Machine-learning estimates, not calculations

- rhombohedral PdCoO2 (01-12) grown on cubic tantalum (100): ML-estimated r²SCAN+rVV10 work of separation per unit area 3.88 J/m²
- cubic Co2FeAl (110) grown on tetragonal molybdenum dioxide (101): ML-estimated r²SCAN+rVV10 work of separation per unit area 2.24 J/m²
- cubic Sc3InN (110) grown on cubic sodium (110): ML-estimated r²SCAN+rVV10 work of separation per unit area 0.87 J/m²
- hexagonal hafnium (10-11) grown on cubic LaPb3 (100): ML-estimated r²SCAN+rVV10 work of separation per unit area 2.39 J/m²